CsSb(PO4)2 in P-3, H_i, Δμ at the growth limit of lowest defect ΔH_f by ML-r2SCAN with HSE06 band edges (remark: further charges may be stable) → defect formation energy at the valence band maximum (q = -1) 5.25 eV
NiBi3Se in P21/m by ML-r2SCAN+rVV10 → D(E_F) 0.319 per eV per atom